Within ML-DFT-PBEsol, TcIr2 in Cmcm is found to have a ΔH<sub>f</sub> of -0.18 eV/atom. non-crystalline (SiO<sub>2</sub>)<sub>0.448</sub>(Ta<sub>2</sub>O<sub>5</sub>)<sub>0.212</sub>(ZrO<sub>2</sub>)<sub>0.339</sub> was studied in ML-r2SCAN with HSE06's shift (remark: a learned potential made the glass; this method failed a lab check), where its estimated band gap energy by the Tauc method equals 5.10 eV. non-crystalline Al<sub>0.89</sub>La<sub>0.11</sub>O<sub>0.396</sub>N<sub>0.736</sub> was studied in ML-DFT-r2SCAN (remark: a learned potential made the glass), where its zero-frequency dielectric constant equals 12.1. Within ML-DFT-r2SCAN, cubic Rb<sub>2</sub>TlAsF<sub>6</sub> in Fm-3m is found to have a valence-band hole effective mass of 0.37 m_0. Within ML-DFT-r2SCAN, the (010) face of orthorhombic BiMo<sub>2</sub>IrO<sub>8</sub> in Cmmm is found to have a specific surface energy of 0.54 J m⁻². Within ML-r2SCAN with HSE06 band edges, a sulfur vacancy in tetragonal MgCd<sub>3</sub>S<sub>4</sub> in I-42m (remark: further charges may be stable) is found to have an E(0/-) - E<sub>VBM</sub> of 2.89 eV. Within an ML model of a dielectric-dependent hybrid + SOC, the β-Al<sub>0.75</sub>Ga<sub>1.25</sub>O<sub>3</sub>–β-Al<sub>0.5</sub>In<sub>0.25</sub>Ga<sub>1.25</sub>O<sub>3</sub> heterointerface, (001) orientation, at the in-plane lattice constant of β-Al<sub>0.5</sub>Ga<sub>1.5</sub>O<sub>3</sub> (remark: this method failed a lab check) is found to have a conduction band offset (second layer relative to the first layer) of -0.49 eV. Within ML-DFT-HSE06, tetragonal Y<sub>6</sub>Sc<sub>9</sub>Mo<sub>5</sub>N<sub>25</sub> in I4/mcm is found to have an electronic dielectric constant of 7.78. Zr12Zn3Cu16Ag in R-3m was studied in ML-DFT-r2SCAN, where its plasma frequency equals 2.38 eV. InCrTeO6 in P-31c was studied in ML-r2SCAN, with HSE06's ε∞, where its static dielectric constant ε<sub>0</sub> equals 10.7. rhombohedral cobalt chromate in R-3 was studied in ML-r2SCAN, quasi-harmonic to first order, where its mean linear thermal expansion coefficient at 300 K from r2SCAN equals 12.0 ppm/K. rhombohedral Ag<sub>5</sub>AuHf in R32 was studied in ML-DFT-r2SCAN, where its estimated energy band gap equals 0.00 eV.